Neural-network predictions for materials that may not exist:

With ML-r²SCAN+rVV10, we obtain for C11H4O3Te2 (P21) an estimated least direct gap slope with log volume of 2.0 eV. Calculations on Pd4Ga3Si (R3) with ML-r2SCAN yield a cohesive energy with spin-orbit coupling of 4.3 eV/atom.